Machine-learning estimates, not calculations

P21/c HfO2 (111) on a P2/c InNbO4 (11-1) substrate; surrogate r²SCAN+rVV10; work of separation: 2.63 J/m²
R-3m RbSmO2(10-14) on Cc Ga2Se3(010); surrogate r²SCAN+rVV10; work of separation: 0.8 J/m²
Pm-3n V3Sn (110) on a F-43m GaAs (110) substrate; surrogate r²SCAN+rVV10 (remark: this method failed a lab check: work of separation); work of separation: 3.55 J/m²
tetragonal zirconia-structured ZrO2 (101)/Y (0001) interface; surrogate r²SCAN+rVV10 (remark: this method failed a lab check: a work of adhesion's change between two substrates); work of separation: 2.07 J/m²
P6/mmm HfB2 (10-11) on a P6422 TaSi2 (10-10) substrate; surrogate r²SCAN+rVV10; work of separation: 3.22 J/m²
Imm2 Cu2SnTe3 (121) on a Fm-3m Ag (111) substrate; surrogate r²SCAN+rVV10; work of separation: 1.1 J/m²
Pm-3m NdCd (110) on a P42/mnm SnO2 (110) substrate; surrogate r²SCAN+rVV10 (remark: this method failed a lab check: work of separation); work of separation: 2.76 J/m²
I41/amd Zr9S2 (001) on a P2/c ZnWO4 (010) substrate; surrogate r²SCAN+rVV10 (remark: this method failed a lab check: work of separation); work of separation: 2.64 J/m²